Rough figures, taken from calculations and perturbed at random

Formula; Space group; Case; Functional; Remark; Result
monoclinic HfO2; -; Y_Hf-Ta_Hf pair; approximate HSE06; -; pair binding energy ((Ta_Hf–Y_Hf)[0] formed from Ta_Hf[1+] + Y_Hf[1-], positive if bound) 0.24 eV
alpha-Al2O3; R-3c; N on O's site next to interstitial Cu; approximate HSE06; "the host may rearrange around N_O–Cu_i(-2); the host may rearrange around Cu_i(-1)"; pair binding energy ((N_O–Cu_i)[2-] formed from N_O[1-] + Cu_i[1-], positive if bound) 0.07 eV